TiN(001)/LiGaO2(100) by ML-r2SCAN+rVV10 (remark: this method failed a lab check) => work of separation 2.0 J/m^2